Values estimated by a neural network

an ML model of a learned potential gives Ge0.45S0.24Sb0.21Si0.1 glass a density of 4.3 g/cm³.